Formula & Symmetry & Theory & Formation energy [eV per atom] \\
\hline
Ta₃MoMn₈ & #156 & ML-r2SCAN meta-GGA & -0.05 \\